Rough figures, taken from calculations and perturbed at random

Q: What does approximate r2SCAN give for interstitial Hf diffusion in Y3Al5O12 (Ia-3d) (garnet, charge +4) (remark: r2SCAN's barrier changed by -0.31 eV from the smaller supercell to the larger, so it may not be converged in the cell's size; In r2SCAN a form with the displaced host atom further from the guest, or the host further rearranged, lies up to 0.2 eV below the lowest compact form)?
A: The hopping barrier for long-range diffusion (in all three dimensions) is 2.07 eV.

Task: estimate the approximate r2SCAN result for W_Ta bound to a nearest-neighbour Ta vacancy in Ta (Im-3m) (bcc).
Answer: rate-limiting migration barrier (in all three dimensions) 1.44 eV

Q: What does approximate HSE06 give for interstitial Li, q = +1 in AlN (P63mc) (wurtzite)?
A: The energy barrier for diffusion (excluding formation) (along [0 0 1]) is 1.39 eV.

Task: estimate the approximate HSE06 result for Si migration by the vacancy mechanism in CaF2 (Fm-3m) (fluorite-type, on Ca's site, paired with a vacancy of Ca, charge 0).
Answer: migration barrier (in all three dimensions) 1.34 eV